| Crystal | Theory | Remark | Electron barrier [eV] |
|---|---|---|---|
| amorphous Ta<sub>0.7</sub>Al<sub>0.3</sub>O<sub>2.2</sub>/single-layer WSe<sub>2</sub> heterojunction | ML-r2SCAN with hybrid band edges | a learned potential made the glass; this method failed a lab check | 0.51 |
| amorphous Al<sub>0.5</sub>Ta<sub>0.5</sub>O<sub>1.45</sub>N<sub>0.36</sub>/4H-SiC heterojunction | ML-r2SCAN with hybrid band edges | a learned potential made the glass; this method failed a lab check | 0.10 |
| amorphous Ni<sub>0.8</sub>Ta<sub>0.2</sub>O<sub>1.3</sub>/GaN heterojunction | ML-r2SCAN with hybrid band edges | a learned potential made the glass; this method failed a lab check | 1.48 |
| amorphous La<sub>0.6</sub>Ge<sub>0.4</sub>O<sub>0.38</sub>N<sub>0.88</sub>/GaN heterojunction | ML-r2SCAN with hybrid band edges | a learned potential made the glass; this method failed a lab check | 0.61 |
| amorphous Ho<sub>0.7</sub>Al<sub>0.3</sub>O<sub>1.5</sub>/4H-SiC heterojunction | ML-r2SCAN with hybrid band edges | a learned potential made the glass; this method failed a lab check; 4f levels left out | 0.39 |
| amorphous Be<sub>0.6</sub>Ge<sub>0.4</sub>O<sub>1.4</sub>/GaN heterojunction | ML-r2SCAN with hybrid band edges | a learned potential made the glass; this method failed a lab check | 1.84 |
| amorphous Nb<sub>0.6</sub>Si<sub>0.4</sub>O<sub>1.7</sub>/4H-SiC heterojunction | ML-r2SCAN with hybrid band edges | a learned potential made the glass; this method failed a lab check | 0.21 |
| amorphous Sm<sub>0.7</sub>B<sub>0.3</sub>O<sub>1.5</sub>/single-layer MoS<sub>2</sub> heterojunction | ML-r2SCAN with hybrid band edges | a learned potential made the glass; this method failed a lab check; 4f levels left out | 3.48 |
| amorphous Sn<sub>0.4</sub>Zr<sub>0.6</sub>O<sub>2</sub>/Si heterojunction | ML-r2SCAN with hybrid band edges | a learned potential made the glass; this method failed a lab check | 0.24 |
| amorphous La<sub>0.8</sub>Y<sub>0.2</sub>O<sub>1.5</sub>/3C-SiC heterojunction | ML-r2SCAN with hybrid band edges | a learned potential made the glass; this method failed a lab check | 2.84 |
| amorphous N2O5 on InP | ML-r2SCAN with hybrid band edges | a learned potential made the glass; this method failed a lab check | 3.01 |
| amorphous Ta<sub>0.7</sub>Hf<sub>0.3</sub>O<sub>2.35</sub>/4H-SiC heterojunction | ML-r2SCAN with hybrid band edges | a learned potential made the glass; this method failed a lab check | 0.45 |